Output of a DFT surrogate for possibly hypothetical materials

When C32H36N2 (P-1) is calculated with ML-r2SCAN and r2SCAN+rVV10, the total (electronic + ionic) dielectric constant is 3.75.
When non-crystalline Sc0.69Si0.31O1.084N0.381 is calculated with ML-HSE (remark: a learned potential made the glass), the estimated energy gap including band tails is 4.11 eV.
We ran ML-r2SCAN+rVV10 on the TiN(110)/HfSe2 monolayer junction and found that its unrelaxed separation energy per unit area is 1.35 J m⁻².
We ran ML-r2SCAN+rVV10 on Nb3Te4 (P-3m1) and found that its incompressibility is 59 GPa.
We ran ML-r²SCAN on the (20-1) surface of SiC4N4H10 (C2/c) and found that its VBM depth below vacuum is 5.73 eV.
We ran ML-r2SCAN+U on CrV5P6O24 (P1, No. 1) and found that its elastic shear modulus is 56 GPa.
When the Pm-3m HoHg(110)/Fm-3m CaSe(100) interface is calculated with ML-r2SCAN+rVV10 with HSE06 band edges (remark: this method failed a lab check; 4f levels left out), the electron Schottky barrier is 0.39 eV.
We ran ML-r²SCAN on the (0 3 1) facet of TiCu2S4 (Imma, No. 74) and found that its work function is 5.80 eV.